Learned estimates of DFT results

At the ML-HSE06 level, Nb9MoCl2O22 (P21/m) shows an estimated band-gap energy of 0.1 eV.

According to ML-evGW0, Ba6Ca6Cd3Se4S11 (P2/c, no. 13) has an estimated band-gap energy of 3.7 eV.